Machine-learning estimates, not calculations

1. SnO2(100)/Lu2WO6(001) junction: surrogate r2SCAN+rVV10 work of separation W_sep 1.3 J/m2
2. Zr5Al3C(10-10)/ScAl3C3(0001) junction: surrogate r2SCAN+rVV10 (remark: this method failed a lab check: work of separation) work of separation W_sep 2.1 J/m2
3. P6/mmm NbB2(0001) on P21 Te2O5(100): surrogate r2SCAN+rVV10 (remark: this method failed a lab check: work of separation) work of separation W_sep 4.2 J/m2
4. TiSi2(010) (Fddd)/hexagonal CdS(0001)A junction: surrogate r2SCAN+rVV10 (remark: this method failed a lab check: work of separation) work of separation W_sep 1.3 J/m2
5. TaN(10-11) (P-6m2)/W2B(211) junction: surrogate r2SCAN+rVV10 work of separation W_sep 5.1 J/m2
6. Ga(111)/CaCN2(01-12) junction: surrogate r2SCAN+rVV10 (remark: this method failed a lab check: work of separation) work of separation W_sep 0.6 J/m2
7. NiF2(110)/SiC2N4(110) junction: surrogate r2SCAN+rVV10 work of separation W_sep 0.6 J/m2
8. Y2C(0001)/Hf3Te2(001) junction: surrogate r2SCAN+rVV10 work of separation W_sep 1.5 J/m2
9. Ni3Ge(100)/Pr2O2S(01-11) junction: surrogate r2SCAN+rVV10 (remark: this method failed a lab check: work of separation) work of separation W_sep 1.8 J/m2
10. ZnSe(100)/NdSF(001) junction: surrogate r2SCAN+rVV10 work of separation W_sep 0.9 J/m2
11. Sc3InN(111)/PtSb(10-10) junction: surrogate r2SCAN+rVV10 work of separation W_sep 2.4 J/m2
12. P42/mnm MgH2(100) on F-43m CuCl(110): surrogate r2SCAN+rVV10 work of separation W_sep 0.9 J/m2